These calculated values have been blurred a little, so none is exact

When In on Hf's site next to interstitial Cu in monoclinic HfO2 (P21/c) is calculated with approximate HSE06, the binding energy evaluated at mid-gap is 0.38 eV.